Estimates from a network trained on simulations (not simulated directly).

Calculations on the MgBeGeSiN4 (210) surface (Pc) with ML-DFT-r2SCAN yield a surface energy of 2.08 J/m².
Calculations on the Ga3In (102) surface (Pmmn) with ML-DFT-r2SCAN yield a surface energy of 0.42 J/m².
With ML-DFT-r2SCAN, we obtain for the K10Zn3Hg2Ge5Te20 (10-1) surface (P21) a surface energy of 0.18 J/m².
Calculations on the Sr4GeSe2 (112) surface (I-42d) with ML-r²SCAN+rVV10 yield a surface energy of 0.69 J/m².
With ML-r²SCAN+U, we obtain for the SrCu10O6 (010) surface (Cmc21) a surface energy of 0.69 J/m².
Calculations on the (111) surface of AlRe4AgSn2 (Fm-3m) with ML-DFT-r2SCAN yield a surface energy of 1.21 J/m².
With ML-DFT-r2SCAN, we obtain for the Hf9MnNb3Au3 (311) surface (Fm-3m) a surface energy of 2.07 J/m².
Calculations on the (20-3) surface of Cs2Be2Ga2FeF15 (Cm) with ML-DFT-r2SCAN yield a surface energy of 0.42 J/m².
With ML-r²SCAN+rVV10, we obtain for the C13H14N2O5S (111) surface (P-1) a surface energy of 0.14 J/m².
Calculations on the Si2AlN (10-11) surface (P63/mmc) with ML-r²SCAN+rVV10 yield a surface energy of 1.42 J/m².
Calculations on the Mg7AlIn8Ga7S31 (100) surface (P-4b2) with ML-DFT-r2SCAN yield a surface energy of 0.58 J/m².
Calculations on the CaCu4Zn (110) surface (F-43m) with ML-DFT-r2SCAN yield a surface energy of 1.20 J/m².
With ML-DFT-r2SCAN, we obtain for the (101) surface of TbSc2Au4 (I4/mmm) a surface energy of 1.29 J/m².
Calculations on the GdCuHg10Te4S8 (101) surface (P1) with ML-DFT-r2SCAN yield a surface energy of 0.23 J/m².
With ML-r²SCAN+rVV10, we obtain for the Al4PoSe3 (11-20) surface (P63mc) a surface energy of 0.66 J/m².
With ML-DFT-r2SCAN, we obtain for the MgAlSbS (0001) surface (R3m) a surface energy of 0.69 J/m².